Machine-learning estimates, not calculations

Sr(0001) (P6_3/mmc)/TmTl(110) (Pm-3m) junction | estimated r2SCAN+rVV10 | work of separation W_sep: 1.34 J/m2
Ir(110) (Fm-3m)/BaO(100) (Fm-3m) junction | estimated r2SCAN+rVV10 (remark: this method failed a lab check: work of separation) | work of separation W_sep: 1.86 J/m2
NbN(100) (Fm-3m)/Cu3Ge(001) (Pmmn) junction | estimated r2SCAN+rVV10 | work of separation W_sep: 1.67 J/m2
LuPd(110) (Pm-3m)/NbAs(001) (I4_1md) junction | estimated r2SCAN+rVV10 | work of separation W_sep: 3.23 J/m2
CuAu(110) (P4/mmm)/YB4(110) (P4/mbm) junction | estimated r2SCAN+rVV10 | work of separation W_sep: 3.17 J/m2
TiC(100) (Fm-3m)/V2GaC(0001) (P6_3/mmc) junction | estimated r2SCAN+rVV10 | work of separation W_sep: 4.53 J/m2
Cd(10-11) (P6_3/mmc)/HgIn(10-14) (R-3m) junction | estimated r2SCAN+rVV10 | work of separation W_sep: 1.18 J/m2
P63/mmc K3P(10-10) on P-3m1 BaMg2Bi2(0001) | estimated r2SCAN+rVV10 | work of separation W_sep: 0.68 J/m2
Pm-3m NdHg(100) on Fm-3m PbSe(110) | estimated r2SCAN+rVV10 (remark: this method failed a lab check: work of separation) | work of separation W_sep: 1.97 J/m2
InSe(0001) (R3m)/B6As(0001) (R-3m) junction | estimated r2SCAN+rVV10 | work of separation W_sep: 1.15 J/m2
interface between Ce(111) and Al-ended 211 MAX-type Ta2AlC(0001) | estimated r2SCAN+rVV10 (remark: this method has passed no lab check, and failed one on pairs that react) | work of separation W_sep: 2.8 J/m2
interface between TiAl(101) and anti-CdI2-type Ta2C(01−11) | estimated r2SCAN+rVV10 (remark: this method has passed no lab check, and failed one on pairs that react) | work of separation W_sep: 3.86 J/m2